Surrogate-model predictions

At the ML-DFT-HSE06 level, the calcium-rhenium pair (Ca(Hf)–Re(Hf)) in baddeleyite-type HfO2 (remark: shallow levels aren't counted) shows a transition level above valence band (-3/-4) of 5.61 eV.